Estimates, from a fitted model

ML-estimated band gap [eV]
RbNbAgS<sub>3</sub>: 1.5
NaMn<sub>3</sub>FeO<sub>8</sub>: 1.2
Mn0.16OPb0.84: 2.1
Sm<sub>0.1</sub>Dy<sub>0.9</sub>FeO<sub>3</sub>: 2.1
RbLu<sub>2</sub>AsS<sub>7</sub> [C2/c, No. 15]: 2.5
Pb<sub>0.3</sub>Mn<sub>0.7</sub>F<sub>2</sub>: 5.8
As<sub>2</sub>MgSr<sub>2</sub>: 1.6
MgSe<sub>1.2</sub>S<sub>0.8</sub>: 2.7
RbH<sub>3</sub>(SO<sub>3</sub>)<sub>2</sub>: 6.6
Ba<sub>0.2</sub>Ca<sub>0.8</sub>Li<sub>2</sub>PbSe<sub>4</sub>: 1.5
Na<sub>5</sub>SbS<sub>4</sub>: 2.6
SrFeGe<sub>2</sub>O<sub>6</sub>: 2.6
RbCrO<sub>2</sub> [R-3m, No. 166]: 2.8
Sr<sub>3</sub>Er<sub>2</sub>(AsS<sub>4</sub>)<sub>4</sub>: 2.3
Ce<sub>3</sub>O<sub>4</sub>: 1.9
SbCl: 1.5
FeBr<sub>1.8</sub>Cl<sub>1.2</sub>: 1.9
Li7TaN4: 3.2
Cs<sub>2</sub>Cd<sub>6</sub>SSe<sub>12</sub>Ge<sub>3</sub>: 2.1
Mn<sub>3</sub>Tl<sub>2</sub>S<sub>4</sub>: 1.9
Li<sub>2</sub>SiSe<sub>3</sub>: 3.2
Ba<sub>3.41</sub>Dy<sub>0.59</sub>Bi<sub>3</sub>: 0.21
Ce<sub>2</sub>N<sub>2</sub>S: 1.8
SiPbSe<sub>3</sub>: 1.9
BiFe<sub>0.995</sub>Zn<sub>0.005</sub>O<sub>3</sub>: 2.2
Na<sub>5</sub>Ta(O<sub>2</sub>Cl)<sub>2</sub>: 4.5
Tl<sub>4</sub>Fe<sub>2</sub>Cu<sub>4</sub>Si<sub>2</sub>S<sub>11</sub>: 1.3
Lu<sub>0.3</sub>Pr<sub>0.7</sub>VO<sub>4</sub>: 3.4
BaCdS<sub>4</sub>Si: 3.7
ZnTe<sub>0.3</sub>O<sub>0.7</sub>: 1.7
NaNbS<sub>1.6</sub>Se<sub>0.4</sub>O<sub>7</sub>: 3.0
Al<sub>0.4</sub>In<sub>0.6</sub>As: 1.3